Surrogate-model predictions

| crystal | symmetry | case | functional | migration barrier [eV] |
|---|---|---|---|---|
| ZnTe | F-43m, cubic | migration of the Be interstitial, zinc-blende, doubly positive | ML-predicted DFT-r2SCAN | 0.59 |
| ZrO2 | P21/c, monoclinic | migration of the Ru interstitial, monoclinic, net charge 0 | ML-predicted DFT-HSE06 | 2.55 |
| HfO2 | Pca21, orthorhombic | migration of the Ru interstitial, polar orthorhombic, net charge 0 | ML-DFT-HSE06 | 1.89 |
| Y3Al5O12 | Ia-3d, cubic | migration of the Re interstitial, garnet, singly positive | ML-estimated DFT-HSE06 | 1.31 |